Predictions of a model fitted to DFT for possibly hypothetical materials.

(001) CHKN4O surface [P2_1/c, No. 14] / ML-r2SCAN+rVV10 / ionization potential 5.6 eV
Co [Im-3m], dilute Ba solute / ML-r²SCAN / heat of solution from its element 5.9 eV
NbN(100)/ML phosphorene / ML-r2SCAN+rVV10 with HSE06 band edges (remark: this method failed a lab check) / electron barrier 0.2 eV
Cu2HfIn [Fm-3m, No. 225] / ML-r²SCAN / shear modulus 57 GPa
Cs2Mg2TiHgF12 [R3m, No. 160] / ML-DD-RSH-CAM with spin-orbit coupling / estimated band gap 9.1 eV
Hf4CCo [I4_1md, No. 109] / ML-r2SCAN+rVV10 / energy of formation -0.5 eV per atom
CoSn2(101)/BaCO3(100) Schottky contact / ML-r2SCAN+rVV10 with HSE06 band edges (remark: this method failed a lab check) / electron barrier 3.0 eV
LaNiBC [P4/nmm, No. 129] / ML-r²SCAN / resistivity at 300 K 24 μΩ cm
δ-NbN(100)/trigonal La2O3(0001) / ML-r2SCAN+rVV10 (remark: this method failed a lab check) / work of separation 1.4 J/m²
(101) Ba2Ge8Sb6Mo3O42 surface [P2_1, No. 4], from the bulk band edges / ML-r²SCAN / ionization potential 7.8 eV
Hf3(AsO4)2 [R-3m] / ML-HSE06 / estimated band gap 2.1 eV
(111) Sc2CrP surface [Cmcm, No. 63] / ML-r2SCAN+rVV10 / surface energy 1.5 J/m²
Mg4Ag4Si2Te9 [I-4, No. 82], single Ag ↔ Te site swap, charge: 0 / ML-r2SCAN+rVV10 / energy to exchange two nearby atoms 2.4 eV
(001) BaS2O7 surface [P-1, No. 2], from the bulk band edges / ML-r²SCAN / ionization potential 8.3 eV
Sr4AgIn3 [P4/mmm, No. 123] / ML-r²SCAN / energy of formation -0.5 eV per atom
Cs6Au2I3Cl [C2/m, No. 12] / ML-r2SCAN+rVV10 / hole mass 5 m_e